Compound & Space group & System & Method & Defect formation enthalpy ΔHf [eV] \\
\hline
rhombohedral Cd4Ca7Sb4S5 & R-3m & neutral S monovacancy, S-rich growth conditions & ML-r2SCAN+rVV10 & 5.4 \\
cubic AgCu4Sr & F-43m & neutral Cu monovacancy, Cu-rich growth conditions & ML-r2SCAN & 0.5 \\
tetragonal AuNb2 & I4/mmm & neutral Nb monovacancy, Nb-rich growth conditions & ML-r2SCAN & 2.3 \\
monoclinic Sn4PtIr3 & P21/m & neutral Pt monovacancy, Pt-rich growth conditions & ML-r2SCAN & 1.5 \\